Estimates, from a fitted model

# ML-estimated bandgap [eV]
Ga2O5Rb2 is 4.00
BaSeF is 2.10
AgInSe4Sn is 1.24
CuGaIn2NaSe6 is 1.56
Mg0.9506Fe0.0194Ga1.98O4 is 4.96
Ca0.92Ba0.08CuF4 (I4/mcm) is 4.72
O6WZn3 is 3.44
tetragonal Eu0.05Lu0.95VO4 (No. 141) is 3.79
Sm1.6Y0.4O3 is 4.99
Y0.98MnFe0.02O3 is 1.32
In0.73Ga0.27As is 0.56
NNaO4Se is 3.85
CoO6RuY2 is 0.80
La0.15Y0.85N is 1.58
Cl0.95Br0.05 is 3.09
Ba1.88Sr0.12SnO4 is 3.97
AgK3Pd2S4 is 1.52
Mg2In0.8AgAs0.2S4 is 2.69
TeS is 1.38
S7Si2Sr2Zn is 4.10
Ba1.764H2.529I0.98F0.02 is 3.07
O6S6Si3Y4 is 3.87
Ba3In2Se8Sn is 2.01
Cu2FeRb2Se4 is 0.78